Please note that all values here are machine-learned estimates of the indicated method's results, not actual calculations or measurements. Some random noise has been added.

For an interface between PdSi and Si(110) containing a single Mn interstitial (remark: an idealized interface), surrogate r2SCAN gives the solute segregation energy (energy with the dopant at its preferred interface site less that with it in the semiconductor) as -1.4 eV.
With exchange and correlation described by surrogate r2SCAN, the dopant segregation energy for Bi at a site normally held by Si at the plane of contact between HfGe2 and Si(110) (remark: an idealized interface) is -1.3 eV.
Next is the C-on-O substitution as a nearest neighbour of one Pt atom in an interstitial position in α-quartz SiO2, where surrogate HSE06 puts the defect binding energy (pair and separate parts all uncharged, positive means bound) at 5.5 eV.
Within the surrogate HSE06 approximation, the total vacancy-dopant binding energy for the vacancy-dopant cluster BZn3V in Si (remark: all defects neutral) takes the value 6.0 eV.
Within the surrogate r2SCAN+rVV10 approximation, the work of separation (relaxed, with the impurity staying on whichever surface gives the lower energy) for the Pd(111)/BaO(001) (rock salt structure) stack with N at 7.5 atoms per nm² between the layers (remark: this method failed a lab check: a work of adhesion's change between two substrates) takes the value 0.98 J/m2.
With exchange and correlation described by surrogate HSE06, the pair binding strength (energy by which the neutral pair lies below its separate neutral constituents) for an extra Ta atom between lattice sites and interstitial Sc side by side in hexagonal La2O3 is 0.0 eV.
